Machine-learning estimates, not calculations

| Crystal | Method | Remark | Work of separation W_sep [J/m2] |
|---|---|---|---|
| P4/mmm MnGa(001) on P63/mmc Nb2GaC(10-10) | ML-estimated r2SCAN+rVV10 | - | 2.77 |
| TiRu(110)/V₈N(100) stack | ML-estimated r2SCAN+rVV10 | - | 6.01 |
| Pnma TiSi(001) on P63/mmc Dy(10-10) | ML-estimated r2SCAN+rVV10 | - | 2.76 |
| Ta(110)/LiCl(100) stack | ML-estimated r2SCAN+rVV10 | this method failed a lab check: work of separation | 0.4 |